Machine-learning estimates for known or invented materials.

Ti2SiGe (R-3), (11-20) surface | ML-r2SCAN | meta-GGA (r2SCAN) adsorption energy for *H -0.40 eV
Pt (P6/mmm), dilute Au solute | ML-r2SCAN | solution energy relative to the elemental solute 0.24 eV
BaNi<sub>2</sub>As<sub>2</sub> (P-3m1, #164) | ML-r2SCAN | shear elastic modulus 30.8 GPa
NaSbO3/LaSc0.75Lu0.25O3 on KTaO3(001) | an ML model of a dielectric-dependent hybrid with spin–orbit coupling (remark: this method failed a lab check) | ΔE<sub>c</sub> (LaSc<sub>0.75</sub>Lu<sub>0.25</sub>O<sub>3</sub> relative to NaSbO<sub>3</sub>) 3.95 eV
BaSe (Fm-3m), Cl on Se's site | ML-r²SCAN+rVV10 with HSE06 band edges (remark: further charges may be stable) | (+1/0) charge transition level above the VBM 2.76 eV
PdIn3Al (Cmcm), (130) surface | ML-r2SCAN | surface energy σ 0.67 J m⁻²
CaPdAuSi<sub>2</sub> (I4mm, #107) | ML-r2SCAN | shear elastic modulus 38.3 GPa
BeAu2O3(OH)F (Cmcm) | ML-HSE06 | predicted band gap 2.67 eV
ScCoO<sub>3</sub> (10-11) surface (P6<sub>3</sub>/mmc, #194), from the bulk band edges | ML-HSE06 | E<sub>vac</sub> − E<sub>VBM</sub> 5.91 eV
Ti<sub>2</sub>NiPd<sub>6</sub> (131) surface (Fmmm, #69) | ML-RPBE | CO adsorption energy (RPBE) -1.24 eV
Cu<sub>3</sub>Nb<sub>4</sub>O<sub>12</sub> (Im-3, #204) | ML-r2SCAN | shear elastic modulus 98 GPa
CsIn3Te4 (P-4) | ML-r2SCAN | predicted band gap 1.29 eV